Neural-network predictions for known or invented materials (not first-principles results).

Q: What does ML-RPBE give for the (012) Ti₅CuZn₄ surface [Pmma, orthorhombic]?
A: The RPBE adsorption energy of H is -0.92 eV.